Calculated results with some random noise added

When In_i migration in rutile GeO2 (q = +3) is calculated with approximate HSE06 hybrid DFT (remark: In r2SCAN a form with the displaced host atom further from the guest, or the host further rearranged, lies up to 0.5 eV below the lowest compact form), the migration barrier (along [0 0 1]) is 1.74 eV.
When Cu_i migration in diamond-cubic C (q = +1) is calculated with approximate HSE06 hybrid DFT (remark: The lowest form's or the saddle's largest moves, in the smaller cell and then in HSE06, add up to over 0.8 Å, so HSE06's value is less sure), the migration barrier (in all three dimensions) is 0.22 eV.